Machine-learning estimates, not calculations

1. platinum diselenide (0001) on a VTc (111) substrate: surrogate r2SCAN+rVV10 work of separation W_sep 2.1 J m⁻²
2. erbium arsenide (100) on a neodymium oxyselenide (01-11) substrate: surrogate r2SCAN+rVV10 (remark: this method failed a lab check: work of separation) work of separation W_sep 1.1 J m⁻²
3. P63/mmc V2GaC(0001) on P63/mmc TiSe(10-10): surrogate r2SCAN+rVV10 work of separation W_sep 3.1 J m⁻²
4. thorium mononitride (100) on a Cr5B3 (001) substrate: surrogate r2SCAN+rVV10 work of separation W_sep 3.7 J m⁻²
5. nickel disilicide (111) on a bismuth iridate (111) substrate: surrogate r2SCAN+rVV10 work of separation W_sep 3.5 J m⁻²
6. iridium (100) on a potassium iodide (110) substrate: surrogate r2SCAN+rVV10 (remark: this method failed a lab check: work of separation) work of separation W_sep 0.8 J m⁻²
7. HfGeTe4 (010) on a bismuth metasilicate (100) substrate: surrogate r2SCAN+rVV10 work of separation W_sep 0.2 J m⁻²
8. lithium (100) on a Nb3Si (100) substrate: surrogate r2SCAN+rVV10 work of separation W_sep 2 J m⁻²